Sr16WSi7O32 (P1, triclinic) was studied in ML-DFT-r2SCAN, where its ε_s equals 13.5.
Zr3Ag12Se4S8 (Pba2, orthorhombic) was studied in ML-r²SCAN and r²SCAN+rVV10, where its ε_s equals 13.0.
Sc4TiV9As3O18 (P-1, triclinic) was studied in ML-r²SCAN+U and HSE06, where its ε_s equals 18.2.
Within ML-DFT-r2SCAN, Nd6ScInSb2Se2O15 (P-1, triclinic) is found to have an ε_s of 20.7.
MgAlO(BO3) (Pnma) was studied in ML-DFT-r2SCAN, where its ε_s equals 7.9.
Within ML-DFT-r2SCAN, Si3GeAsSe3 (Cmc2_1, orthorhombic) is found to have an ε_s of 9.1.
Within ML-r²SCAN+U and HSE06, Ca12Co7ScO24 (C2, monoclinic) is found to have an ε_s of 16.0.
Within ML-DFT-r2SCAN, RaGeOSe2 (P2_12_12_1, orthorhombic) is found to have an ε_s of 9.7.
YAmTa2O8 (P1, triclinic) was studied in ML-r²SCANh, where its ε_s equals 20.6.
Mg2CdSe3 (Cc) was studied in ML-DFT-r2SCAN, where its ε_s equals 7.6.
Within ML-r²SCAN and HSE06, Li6O(PO4)Cl (F-43m, cubic) is found to have an ε_s of 7.2.
Within ML-r²SCAN and r²SCAN+rVV10, ordered Al0.5In0.5S (Pmmn, orthorhombic) is found to have an ε_s of 23.1.
LaBiMg6O9 (P2_1/m, monoclinic) was studied in ML-r²SCAN+U and HSE06, where its ε_s equals 22.5.
Within ML-DFT-r2SCAN, Li4PbPtO6 (C2, monoclinic) is found to have an ε_s of 18.7.
Within ML-r²SCAN+U and HSE06, K9NaFe5Cu3O14 (Pnnm, orthorhombic) is found to have an ε_s of 9.1.
Within ML-DFT-r2SCAN, CdSnAsP (I2_12_12_1, orthorhombic) is found to have an ε_s of 15.4.
Within ML-r²SCANh, Mg3Zn6WO12 (I4/mmm, tetragonal) is found to have an ε_s of 24.7.
CsNb3O8 (P2_1/m, monoclinic) was studied in ML-r²SCAN+rVV10, where its ε_s equals 16.9.
Within ML-DFT-r2SCAN, Sr2Ge3O8 (C2/m, monoclinic) is found to have an ε_s of 11.4.
Zn2SiSe4 (I-4, tetragonal) was studied in ML-B3LYP, where its ε_s equals 9.1.
Within ML-r²SCAN+U, with HSE06's ε∞, K4CuNi3(PO4)4 (Pm) is found to have an ε_s of 7.1.
Ag2Co(SO4)2 (P-1, triclinic) was studied in ML-r²SCAN+U and HSE06, where its ε_s equals 8.1.
Within ML-r²SCAN+U and HSE06, KNaSrNp4O14 (P-1, triclinic) is found to have an ε_s of 12.7.
Rb2PbO3 (P32) was studied in ML-DFT-r2SCAN, where its ε_s equals 8.9.
Within ML-r²SCAN+U and HSE06, Ba3Ti4O9 (C2, monoclinic) is found to have an ε_s of 22.3.
C9H13NO2S (P6_3mc, hexagonal) was studied in ML-DFT-HSE06, where its ε_s equals 3.62.
ordered Ca3Sb0.5As1.5 (Cmc2_1, orthorhombic) was studied in ML-r²SCAN and r²SCAN+rVV10, where its ε_s equals 14.2.
Within ML-r²SCAN+U and HSE06, Li7PuO6 (R3, rhombohedral) is found to have an ε_s of 11.4.
Ca3AlSb3 (Pnma, orthorhombic) was studied in ML-DFT-r2SCAN, where its ε_s equals 18.1.
Within ML-r²SCAN+U, with HSE06's ε∞, barium nickel tungstate (P-3m1, trigonal) is found to have an ε_s of 20.4.
Within ML-r²SCAN and r²SCAN+rVV10, BeCoTe2 (Pmn2_1, orthorhombic) is found to have an ε_s of 10.7.
Within ML-r²SCAN+U+rVV10 and HSE06, vanadium dibromide (P-3m1, trigonal) is found to have an ε_s of 4.68.